| Crystal | Symmetry | System | Functional | Remark | Result |
|---|---|---|---|---|---|
| K4ZnP2 | P6_3mc | - | ML-r2SCAN+rVV10 | - | estimated VBM–CBM gap 1.05 eV |
| 61.1SiO2-21.5Al2O3-17.4Ta2O5 glass (mol%) | - | - | ML-r2SCAN meta-GGA | a learned potential made the glass | estimated gap with tail states 3.77 eV |
| PbPt2O6 | Pbcn | - | ML-r2SCAN meta-GGA | - | shear elastic modulus 68 GPa |
| Mg2NbAl4Cu3Rh6 | P-31m | - | ML-r2SCAN meta-GGA | - | E_form -0.64 eV per atom |
| monolayer PdS2 on Ir(100) | - | - | ML-r2SCAN+rVV10 | - | unrelaxed work of adhesion 2.69 J m-2 |
| AlSi4P | P3m1 | - | ML-r2SCAN+rVV10 | - | effective mass of electrons 0.35 m0 |
| iron (Fe) | P6_3/mmc | (10-10) surface | ML-r2SCAN meta-GGA | - | work function 4.43 eV |
| Y2IrZn | Amm2 | - | ML-r2SCAN, quasi-harmonic to first order | - | mean linear thermal expansion coefficient at 300 K from r2SCAN 11.1 10⁻⁶/K |
| Sc2IrO5 | P-1 | - | ML-r2SCAN meta-GGA | - | incompressibility 182 GPa |
| single-layer GeS contacted by Cu3Au(111) | - | - | ML-r2SCAN+rVV10 | - | unrelaxed work of adhesion 1.00 J m-2 |
| CsLaMo2O8 | C2 | - | ML-r2SCAN meta-GGA | - | estimated VBM–CBM gap 4.03 eV |
| K12Mn8I7BrF20 | P1 | - | ML-r2SCAN+U+rVV10 | - | effective mass of electrons 0.53 m0 |
| Si(111)/ZrCo interface | - | - | ML-r2SCAN with HSE06 band edges | this method failed a lab check | Schottky barrier to the conduction band 0.31 eV |
| amorphous Ni95Ba5 oxide | - | - | ML-r2SCAN+rVV10 | a learned potential made the glass | E_form -1.36 eV per atom |
| 57.8Al2O3-25.7La2O3-16.5TiO2 glass (mol%) | - | - | an ML model of a learned potential | - | mass density 4.17 g/cm3 |
| Sb2AsS2 | C2/m | interstitial Au | ML-DD-RSH-CAM | further charges may be stable | transition level ε(0/+) measured from the VBM 0.59 eV |